Within ML-r²SCAN, the (10-10) facet of HfTiAl intermetallic (P6_3/mmc) is found to have a surface energy of 2.13 J/m2.
The (211) facet of Ca2Ag3 intermetallic (Immm) was studied in ML-r²SCAN, where its surface energy equals 0.73 J/m2.
Within ML-r²SCAN, the (101) facet of HfTa2Mo intermetallic (Immm) is found to have a surface energy of 2.65 J/m2.
Within ML-r²SCAN, the (001) surface of Nb2O5 (Pmmn) is found to have a surface energy of 0.60 J/m2.
the (021) Ti5NC3 surface (C2/m) was studied in ML-r²SCAN, where its surface energy equals 2.41 J/m2.
The (01-15) facet of Bi8Se3 (bismuth selenide) (R-3m) was studied in ML-r2SCAN+rVV10, where its surface energy equals 0.49 J/m2.
Within ML-r²SCAN, the (110) Cs2Te2S surface (Pmc2_1) is found to have a surface energy of 0.17 J/m2.
The (011) facet of IrGe (iridium germanide) (Pnma) was studied in ML-r²SCAN, where its surface energy equals 1.49 J/m2.